Ta$_{0.95}$Hg$_{0.05}$ intermetallic is known to have a room-temperature ML-estimated bulk modulus of 169 GPa.
MgNi3 is known to have a room-temperature ML-estimated bulk modulus of 124 GPa.
nickel niobium iron nitride (Ni$_{0.4}$Nb$_{4.6}$Fe$_2$N$_3$) is known to have a room-temperature ML-estimated bulk modulus of 261 GPa.
Sb4Te2Ru2O19 is known to have a room-temperature ML-estimated bulk modulus of 80 GPa.
LaSe2Tl is known to have a room-temperature ML-estimated bulk modulus of 42.6 GPa.
GaCu4 is known to have a room-temperature ML-estimated bulk modulus of 181 GPa.
Bi$_{0.21}$Sb$_{1.79}$Te$_3$ is known to have a room-temperature ML-estimated bulk modulus of 35.3 GPa.
Ba$_2$H$_6$Mn is known to have a room-temperature ML-estimated bulk modulus of 46.8 GPa.